At the ML-DFT-r2SCAN level, the (010) facet of MgFe3O4 (space group Pmn21, #31) shows an ionization energy of 3.52 eV.
At the ML-r2SCAN+rVV10 level, the (103) facet of RbHgBrF2 (space group P21/m, #11) shows an ionization energy of 6.51 eV.
At the ML-DFT-r2SCAN level, the (110) facet of Cu2MgIn2S5 (space group C2221, #20) shows an ionization energy of 5.34 eV.
According to ML-DFT-r2SCAN, the (100) facet of BaSr2Lu6O12 (space group Pnma, #62) has an ionization energy of 3.75 eV.
According to ML-r2SCAN+U+rVV10, the (11-20) surface of Co2InAlO6 (space group P63/mcm) has an ionization energy of 5.94 eV.
According to ML-DFT-r2SCAN, the (001) facet of Tl3Sr2Ca2Bi3F20 (space group I41/amd, #141) has an ionization energy of 6.74 eV.
At the ML-DFT-r2SCAN level, the (100) facet of Cu2HgSiS4 (space group Pna21, #33) shows an ionization energy of 5.25 eV.
At the ML-r2SCAN+U+rVV10 level, the (001) surface of FeAl4O7 (space group Cmcm) shows an ionization energy of 5.40 eV.
At the ML-DFT-r2SCAN level, the (100) surface of AgZn2AsS4 (space group I-4) shows an ionization energy of 5.70 eV.
At the ML-DFT-r2SCAN level, the (0001) facet of MgHfO3 (space group R-3, #148) shows an ionization energy of 6.02 eV.
At the ML-DFT-r2SCAN level, the (100) surface of CsReO2Cl4 (space group P21/c) shows an ionization energy of 7.19 eV.
According to ML-r2SCAN+U+rVV10, the (11-1) surface of Cu2MgSiO5 (space group C2/m) has an ionization energy of 6.19 eV.
At the ML-DFT-r2SCAN level, the (211) facet of MoB6O12 (space group Pnnm, #58) shows an ionization energy of 7.89 eV.
According to ML-r2SCAN+rVV10, the (001) surface of NiP2S6 (space group C2) has an ionization energy of 6.11 eV.
At the ML-DFT-r2SCAN level, the (110) facet of TeO2 (space group Fm-3m, #225) shows an ionization energy of 5.53 eV.
At the ML-r2SCAN+rVV10 level, the (0001) surface of HfTe8 (space group R-3) shows an ionization energy of 5.09 eV.
At the ML-r2SCAN+rVV10 level, the (011) facet of Ca2P2O7 (space group Pnma, #62) shows an ionization energy of 5.92 eV.
At the ML-r2SCAN+rVV10 level, the (001) surface of K2SbBr5 (space group P-1) shows an ionization energy of 6.31 eV.
According to ML-DFT-r2SCAN, the (001) facet of Na3Zn2Al3S8 (space group P-4, #81) has an ionization energy of 4.72 eV.
According to ML-DFT-r2SCAN, the (001) facet of ordered Cs0.75Li0.25Ge0.5Si0.5 (space group Pnma, #62) has an ionization energy of 2.13 eV.
At the ML-DFT-r2SCAN level, the (11-23) surface of InRhTeO6 (space group R32) shows an ionization energy of 5.89 eV.
At the ML-DFT-r2SCAN level, the (0001) facet of K16As15I (space group P3m1, #156) shows an ionization energy of 2.32 eV.
At the ML-DFT-r2SCAN level, the (001) facet of FrCdYWO6 (space group P4/nmm, #129) shows an ionization energy of 3.93 eV.
According to ML-DFT-r2SCAN, the (10-10) surface of SrCa2Lu6O12 (space group P-6) has an ionization energy of 5.14 eV.